Estimated by a model fitted to DFT

1. tetragonal manganese(II) fluoride (110)/cubic silver oxide (110) junction: surrogate r2SCAN+rVV10 work of separation per unit area 0.7 J/m^2
2. copper(111)/Y-terminated aluminium diboride-type yttrium diboride (0001): surrogate r2SCAN+rVV10 (remark: this method has passed no lab check, and failed one on pairs that react) interface separation energy 2.96 J/m^2
3. cubic Sr₃SnO(100)/cubic Laves phase NdMg₂(111) junction: surrogate r2SCAN+rVV10 work of separation per unit area 1.42 J/m^2
4. trigonal CaCd₂Sb₂(011̄1)/hexagonal barium nickelate (101̄0) junction: surrogate r2SCAN+rVV10 work of separation per unit area 0.25 J/m^2
5. tetragonal Ti₅Se₄(100)/trigonal titanium diselenide (0001) junction: surrogate r2SCAN+rVV10 work of separation per unit area 0.42 J/m^2
6. CsCl-type HoMg(110)/scheelite-type calcium tungstate (001) junction: surrogate r2SCAN+rVV10 (remark: this method failed a lab check: work of separation) work of separation per unit area 1.4 J/m^2
7. hexagonal tungsten carbide (112̄0)/NiAs-type rhodium monotelluride (101̄0) junction: surrogate r2SCAN+rVV10 work of separation per unit area 1.89 J/m^2
8. hexagonal magnesium(0001)/silicon carbide (111)A [F4̄3m] junction: surrogate r2SCAN+rVV10 (remark: this method failed a lab check: work of separation) work of separation per unit area 2.82 J/m^2